Surrogate-model predictions

Mg(0001) on ZnAl2O4(001) (spinel structure) by ML-predicted r²SCAN+rVV10 (remark: this method failed a lab check: a work of adhesion's change between two substrates) => work of interfacial separation per unit area 1.01 J/m²
tetragonal ZnSnP2(101) grown on rhombohedral AgScO2(0001) by ML-predicted r²SCAN+rVV10 => interface separation energy 1.72 J/m²
TaB(111)/Al(001) interface by ML-predicted r²SCAN+rVV10 (remark: this method has passed no lab check, and failed one on pairs that react) => work of interfacial separation per unit area 3.45 J/m²
tetragonal Mg2NF(001) grown on orthorhombic As2O5(100) by ML-predicted r²SCAN+rVV10 => interface separation energy 1.99 J/m²
tetragonal ZrSiSe(001) grown on orthorhombic TiSi(210) by ML-predicted r²SCAN+rVV10 => interface separation energy 0.9 J/m²
hexagonal Al5C3N(0001) grown on rhombohedral NaN3(11-20) by ML-predicted r²SCAN+rVV10 => interface separation energy 0.44 J/m²
tetragonal Zr2Ni(110) grown on cubic AuZn(110) by ML-predicted r²SCAN+rVV10 => interface separation energy 3.41 J/m²
tetragonal Ca4P2O(001) grown on rhombohedral Bi2Te3(0001) by ML-predicted r²SCAN+rVV10 => interface separation energy 0.45 J/m²
hexagonal K3As(0001) grown on cubic BaZrO3(100) by ML-predicted r²SCAN+rVV10 => interface separation energy 0.86 J/m²
cubic HoRh(110) grown on cubic Ca(111) by ML-predicted r²SCAN+rVV10 => interface separation energy 1.67 J/m²
tetragonal In(110) grown on hexagonal Ti(10-10) by ML-predicted r²SCAN+rVV10 => interface separation energy 2.76 J/m²
tetragonal Ta3B2(110) grown on cubic CaO(100) by ML-predicted r²SCAN+rVV10 (remark: this method failed a lab check: work of separation) => interface separation energy 1.49 J/m²